A fitted model's guesses (not calculations).

According to ML-HSE06 + spin-orbit coupling, AlAs0.6875Sb0.3125/GaAs0.75Sb0.25 on GaAs(001) (remark: this method failed a lab check) has a hole barrier from the first layer into the second of -0.37 eV.

At the ML-HSE06 + spin-orbit coupling level, an In0.6875Ga0.3125As0.5P0.5/In0.5Al0.5As heterostructure, coherently strained to (110)-oriented InP0.5Sb0.5 (remark: this method failed a lab check) shows a hole barrier from the first layer into the second of 0.10 eV.

According to ML-HSE06 + spin-orbit coupling, In0.9375Ga0.0625P/In0.1875Al0.3125Ga0.5P on In0.5625Al0.4375P(001) (remark: this method failed a lab check) has a hole barrier from the first layer into the second of 0.14 eV.

According to ML-HSE06 + spin-orbit coupling, an In0.375Ga0.625As0.875Sb0.125/InSb heterostructure, coherently strained to (110)-oriented InP (remark: this method failed a lab check) has a hole barrier from the first layer into the second of -1.03 eV.

At the ML-HSE06 + spin-orbit coupling level, AlSb/Al0.125Ga0.875Sb on AlSb(110) (remark: this method failed a lab check) shows a hole barrier from the first layer into the second of -0.43 eV.

At the ML-HSE06 + spin-orbit coupling level, a GaAs0.25Sb0.75/InAs0.1875P0.8125 heterostructure, coherently strained to (001)-oriented InP (remark: this method failed a lab check) shows a hole barrier from the first layer into the second of 0.94 eV.

At the ML-HSE06 + spin-orbit coupling level, In0.8125Ga0.1875As/Al0.625Ga0.375As0.8125Sb0.1875 on AlAs0.5P0.5(001) (remark: this method failed a lab check) shows a hole barrier from the first layer into the second of 0.27 eV.

According to ML-HSE06 + spin-orbit coupling, In0.1875Ga0.8125N/Al0.25Ga0.75N on GaN(10−10) (remark: this method failed a lab check) has a hole barrier from the first layer into the second of 0.33 eV.

According to ML-HSE06 + spin-orbit coupling, a GaAs/In0.8125Al0.1875As0.75Sb0.25 heterostructure, coherently strained to (001)-oriented GaAs (remark: this method failed a lab check) has a hole barrier from the first layer into the second of -0.57 eV.

At the ML-HSE06 + spin-orbit coupling level, an Al0.0625Ga0.9375P/Al0.6875Ga0.3125As heterostructure, coherently strained to (110)-oriented In0.375Al0.3125Ga0.3125P (remark: this method failed a lab check) shows a hole barrier from the first layer into the second of -0.09 eV.

According to ML-HSE06 + spin-orbit coupling, AlAs0.625Sb0.375/GaAs0.75P0.25 on GaAs(001) (remark: this method failed a lab check) has a hole barrier from the first layer into the second of 0.21 eV.

According to ML-HSE06 + spin-orbit coupling, In0.625Ga0.375As/AlAs0.125Sb0.875 on InAs(001) (remark: this method failed a lab check) has a hole barrier from the first layer into the second of -0.01 eV.